# Values estimated by a neural network for materials that may not exist

MgGeTe2 (R-3m), N on Te's site
functional: ML-r2SCAN+rVV10 with HSE06 band edges
remark: further charges may be stable
charge-state transition level (+/0) referenced to the VBM: 0.01 eV

KHfS2F (P21/m), Cl on S's site
functional: ML-r2SCAN with HSE06 band edges
remark: further charges may be stable
charge-state transition level (+/0) referenced to the VBM: 2.68 eV

K2MgH4 (I4/mmm), Tm on K's site
functional: ML-r2SCAN with HSE06 band edges
remark: further charges may be stable; 4f levels left out
charge-state transition level (+/0) referenced to the VBM: 3.85 eV

silver scandium selenide (AgScSe$_{2}$) (P$\bar{4}$2$_{1}$m), F dopant on a Se site
functional: ML-r2SCAN+rVV10 with HSE06 band edges
remark: further charges may be stable
charge-state transition level (+/0) referenced to the VBM: 1.42 eV